# Estimates from a network trained on simulations for known or invented materials (not calculations)

[ML-r²SCAN with HSE06 band edges] HfRh3 on top of AlP (001) (remark: this method failed a lab check): n-type barrier height = 0.7 eV
[ML-r²SCAN+rVV10] a-Ta0.65Si0.28Sc0.07O2.29 (remark: a learned potential made the glass): tensile modulus = 82 GPa
[ML-vdW-DF3-opt2] monoclinic MgSc3BeAl2B2(100) in P2: surface energy γ = 1.5 J m⁻²
[ML-r²SCAN+U] Y2FeIrO6 in Cm (remark: without LO-TO splitting): top zone-centre optical mode = 669 cm^-1
[ML-HSE06] Ti3AuSb5 in Pmmn: predicted bandgap energy = 0.0 eV
[ML-r²SCAN] orthorhombic ordered Sc0.25Al0.75N in Cmcm: high-frequency dielectric constant ε∞ (r2SCAN) = 4.9
[ML-r²SCAN+rVV10] orthorhombic BaGdCuTe3 in Cmcm, at T = 300 K: lattice thermal conductivity κ_pure of isotopically pure material = 1.6 W m-1 K-1
[ML-r²SCAN] Yb3Ge5 on top of AlP (001): interface energy E_int = 0.4 J m⁻²
[ML-r²SCAN, quasi-harmonic to first order] cubic InMg2 in Fd-3m: αV/3 at 300 K (r2SCAN) = 22 10⁻⁶/K
[ML-r²SCAN] Ni2Ga3 on AlSb(001): interface energy E_int = 0.9 J m⁻²
[ML-r²SCAN] Lu2ThCo in Pnma, (010) surface: work function φ = 3.0 eV
[ML-r²SCAN with HSE06 band edges] Ta3Sn on top of AlGaN2 (0001) (remark: this method failed a lab check): n-type barrier height = 1.1 eV